Estimates from a network trained on simulations (not calculations):

With ML-r2SCAN, we obtain for amorphous As72Ta28 oxide (remark: a learned potential made the glass) a predicted gap with tail states of 3.41 eV.

With ML-r2SCAN, we obtain for amorphous SiO2/HfO2 with an oxide layer of 50% Sr and 50% Zr (remark: a learned potential made the glass; this method failed a lab check; the HfO2 is largely crystalline) a threshold shift of -0.695 V.